Neural-network predictions for possibly hypothetical materials:

In0.25Al0.25Ga0.5As/In0.0625Al0.3125Ga0.625As on AlAs(001); ML-HSE06 + spin-orbit coupling (remark: this method failed a lab check); ΔEv (In0.25Al0.25Ga0.5As relative to In0.0625Al0.3125Ga0.625As): 0.10 eV
In0.5625Al0.1875Ga0.25As0.9375P0.0625–In0.625Al0.125Ga0.25As heterointerface, coherently strained to (001)-oriented InP; ML-HSE06 + spin-orbit coupling (remark: this method failed a lab check); ΔEv (In0.5625Al0.1875Ga0.25As0.9375P0.0625 relative to In0.625Al0.125Ga0.25As): -0.08 eV